ML-r²SCAN predicts that the (111) facet of YSc₂AuN (space group P4/mmm) has a work function Φ of 3.45 eV.
ML-r²SCAN predicts that BaCu₃GaS₄ (space group P3₂21) has a static ε_r of 11.8.